Machine-learning estimates for possibly hypothetical materials.

Calculations on triclinic AuYOSe in P1̄ with ML-r2SCANh yield an E_f of -2.12 eV/atom.
Calculations on I4/mcm Ir3Si(101) on F-43m ZnS(110), fit 2 with ML-r2SCAN+rVV10 with HSE06 band edges (remark: this method failed a lab check) yield an n-type SBH of 1.42 eV.
With ML-r2SCAN+rVV10, we obtain for orthorhombic InScBa₂S₅ in Cmc2₁ an effective mass of electrons of 0.60 m0.
With ML-r2SCAN, we obtain for a-Si₄₃Se₂₄Te₁₉As₁₄ (remark: a learned potential made the glass) a dielectric constant κ (static) of 9.8.
Calculations on amorphous Si82As18 oxide with ML-r2SCAN+rVV10 (remark: a learned potential made the glass) yield an elastic modulus of 60 GPa.
With ML-r2SCAN, we obtain for triclinic Nb₅Mg₂GeB₄C₂ in P1̄ an E_f of -0.58 eV/atom.
With ML-r2SCAN+rVV10, we obtain for the (011̄5) rhombohedral Sr₂Cs₂Te₃ surface in R3̄m an IP of 3.94 eV.
Calculations on InAlP₂(001) with a TiAl₂ overlayer with ML-r2SCAN with HSE06 band edges (remark: this method failed a lab check) yield an n-type SBH of 0.90 eV.